Machine-learning estimates (not simulated directly).

Zr5Pb3 on AlGaAs2(001)
functional: ML-r2SCAN with HSE06 band edges
remark: this method failed a lab check
barrier height ΦBn: 0.75 eV

titanium monotelluride deposited on gallium arsenide (110)
functional: ML-r2SCAN with HSE06 band edges
remark: this method failed a lab check
barrier height ΦBn: 0.57 eV

MgLa deposited on aluminum nitride (10-10)
functional: ML-r2SCAN with HSE06 band edges
remark: this method failed a lab check
barrier height ΦBn: 2.53 eV

Ca5Sb3 deposited on boron phosphide (001)
functional: ML-r2SCAN with HSE06 band edges
remark: this method failed a lab check
barrier height ΦBn: 0.97 eV